Estimated by a model fitted to DFT

Formula  Symmetry  Case  Theory  Remark  Result
4H-SiC  P63mc  Cr on C's site next to interstitial Be  ML-predicted hybrid DFT (HSE06)  shallow levels aren't counted  (+4/+3) level relative to the valence band maximum 0.2 eV
α-alumina  R-3c, No. 167  complex formed by fluorine on the oxygen site and interstitial sodium (F_O–Na_i)  ML-estimated hybrid DFT (HSE06)  shallow levels aren't counted  (0/-2) level relative to the valence band maximum 7.72 eV
silicon-I  -  complex formed by a substitutional platinum dopant and interstitial chlorine (Pt_Si–Cl_i)  surrogate hybrid DFT (HSE06)  shallow levels aren't counted  (+1/0) level relative to the valence band maximum 0.58 eV
rutile titanium dioxide  -  complex formed by boron on the titanium site and molybdenum on the titanium site (BTi–MoTi)  ML-estimated hybrid DFT (HSE06)  shallow levels aren't counted  (+2/+1) level relative to the valence band maximum 0.41 eV
zincblende gallium arsenide  F-43m, No. 216  complex formed by a gallium antisite on the arsenic site and sodium on the gallium site (GaAs–NaGa)  ML-predicted hybrid DFT (HSE06)  shallow levels aren't counted  (-1/-2) level relative to the valence band maximum 0.82 eV
rocksalt magnesium oxide  -  complex formed by interstitial chromium and the magnesium self-interstitial (Cr_i–Mg_i)  surrogate hybrid DFT (HSE06)  shallow levels aren't counted  (+2/+1) level relative to the valence band maximum 5.61 eV
BN  F-43m  interstitial C next to interstitial Fe  surrogate hybrid DFT (HSE06)  shallow levels aren't counted  (0/-1) level relative to the valence band maximum 4.26 eV
germanium-I  -  complex formed by a germanium vacancy and interstitial sodium (Va_Ge–Na_i)  ML-estimated hybrid DFT (HSE06)  shallow levels aren't counted  (-2/-3) level relative to the valence band maximum 0.46 eV
B4 zinc oxide  -  complex formed by chlorine on the oxygen site and niobium on the zinc site (ClO–NbZn)  ML-predicted hybrid DFT (HSE06)  shallow levels aren't counted  (+3/+2) level relative to the valence band maximum 1.48 eV
hexagonal La2O3  P-3m1  C on O's site next to P on O's site  ML-estimated hybrid DFT (HSE06)  shallow levels aren't counted  (+1/-1) level relative to the valence band maximum 3.4 eV
α-quartz germanium dioxide  P3121, No. 152  complex formed by beryllium on the germanium site and titanium on the germanium site (BeGe–TiGe)  ML-predicted hybrid DFT (HSE06)  shallow levels aren't counted  (-1/-2) level relative to the valence band maximum 2.97 eV
wurtzite aluminum nitride  P63mc, No. 186  complex formed by lithium on the aluminum site and interstitial beryllium (Li_Al–Be_i)  ML-hybrid DFT (HSE06)  shallow levels aren't counted  (+1/0) level relative to the valence band maximum 0.72 eV
zincblende zinc selenide  F-43m, No. 216  complex formed by aluminum on the zinc site and interstitial carbon (Al_Zn–C_i)  estimated hybrid DFT (HSE06)  shallow levels aren't counted  (+1/0) level relative to the valence band maximum 1.29 eV
wurtzite gallium nitride  -  complex formed by interstitial beryllium and interstitial potassium (Be_i–K_i)  ML-hybrid DFT (HSE06)  shallow levels aren't counted  (+3/+1) level relative to the valence band maximum 2.89 eV
hafnon (hafnium silicate)  -  complex formed by tin on the silicon site and the hafnium self-interstitial (Sn_Si–Hf_i)  surrogate hybrid DFT (HSE06)  shallow levels aren't counted  (0/-1) level relative to the valence band maximum 6.11 eV
carbon (C)  Fd-3m, No. 227  complex formed by a substitutional germanium dopant and a carbon vacancy (GeC–VC)  ML-predicted hybrid DFT (HSE06)  shallow levels aren't counted  (+1/0) level relative to the valence band maximum 0.3 eV
zincblende boron arsenide  -  complex formed by interstitial manganese and interstitial vanadium  estimated hybrid DFT (HSE06)  shallow levels aren't counted  (+2/+1) level relative to the valence band maximum 0.64 eV
cubic scandium oxide  -  complex formed by silicon on the scandium site and tantalum on the scandium site (SiSc–TaSc)  ML-hybrid DFT (HSE06)  shallow levels aren't counted  (+3/+1) level relative to the valence band maximum 4.43 eV
beta-silicon nitride  -  complex formed by magnesium on the silicon site and zirconium on the silicon site (MgSi–ZrSi)  ML-predicted hybrid DFT (HSE06)  shallow levels aren't counted  (+1/0) level relative to the valence band maximum 0.16 eV
α-quartz silica  -  complex formed by arsenic on the oxygen site and phosphorus on the silicon site (AsO–PSi)  ML-predicted hybrid DFT (HSE06)  shallow levels aren't counted  (+2/+1) level relative to the valence band maximum 1.38 eV
3C-gallium phosphide  -  complex formed by interstitial potassium and interstitial manganese (K_i–Mn_i)  ML-estimated hybrid DFT (HSE06)  shallow levels aren't counted  (+1/0) level relative to the valence band maximum 1.86 eV
monoclinic hafnium oxide  P21/c, No. 14  complex formed by boron on the hafnium site and interstitial nitrogen (B_Hf–N_i)  surrogate hybrid DFT (HSE06)  shallow levels aren't counted  (+2/+1) level relative to the valence band maximum 1.67 eV
β-gallium oxide  -  complex formed by selenium on the oxygen site and zirconium on the gallium site (SeO–ZrGa)  ML-predicted hybrid DFT (HSE06)  shallow levels aren't counted  (+3/+1) level relative to the valence band maximum 1.13 eV
rhombohedral LaAlO3  R-3c  C on O's site next to W on Al's site  estimated hybrid DFT (HSE06)  shallow levels aren't counted  (+7/+5) level relative to the valence band maximum 1.78 eV